Throughout this document, values are a machine-learned model's estimates of what the named functional would produce, not calculations or measurements. Some random noise has been added.

Applied to the Al_i defect attached to a single Ga3V defect in diamond-cubic germanium (Fd-3m, #227) (remark: all defects neutral), ML-HSE06 gives the stepwise interstitial binding energy as about 4.1 eV.
For an extra gold atom between lattice sites at the junction of YPt2 and Si(001) (remark: an idealized interface), ML-r²SCAN gives the interface segregation energy (lowest-energy interface site minus semiconductor bulk site) as -2.1 eV.
Using ML-HSE06, we find that the E_b for neutral defects (isolated defects minus complex) for S on O's site next to interstitial vanadium in HfO2 (Pca21) is 0.26 eV.
For the interface segregation energy (lowest-energy interface site minus semiconductor bulk site) for a single tellurium atom replacing Si at the plane of contact between TaMoN and Si(001) (remark: an idealized interface), the ML-r²SCAN value is about -2.24 eV.
What does ML-HSE06 give for the binding energy (positive if they attract) (between neutral defects) of the W(Ga)–V(As) complex in cubic gallium arsenide? 0.6 eV.
ML-HSE06 interstitial trapping energy for a vacant site bordered by one Te in substitutional positions in diamond cubic Si (Fd-3m) with the sulfur interstitial attached (remark: all defects neutral): 4.53 eV.
For the interface between Rh(111) and CoSi(001) (FeSi type) containing oxygen at an areal density of 13.6 nm^-2 (remark: this method has passed no lab check, and failed one on pairs that react), the relaxed adhesion energy (work per area to split the interface, minimized over which surface keeps the impurity) expected from ML-r2SCAN+rVV10 is 1.2 J/m2.
System: an extra tantalum atom between lattice sites at the interface of Ca on Ge(001) (remark: an idealized interface); functional: ML-r²SCAN; minimum segregation energy (interface minus semiconductor interior, at the most favourable site): about -3.2 eV.
Applied to a vacancy of Te next to Ti on Zn's site in ZnTe (F-43m), ML-HSE06 gives the pair binding energy (neutral defects, energy released on pairing) as about 0.5 eV.
ML-HSE06 predicts the interstitial trapping energy for the complex formed when the nitrogen interstitial joins a vacancy whose nearest neighbours include two P in Ge (remark: all defects neutral) to be about 2.4 eV.
For Sc(0001) on MgAl2O4(001) (spinel type) with fluorine at a coverage of 0.80 ML where the two meet (remark: not checked against measurements), the ML-r²SCAN relaxed work of separation (cost per unit area of detaching the film, with the impurity on the more favourable face) is 0.5 J/m2.
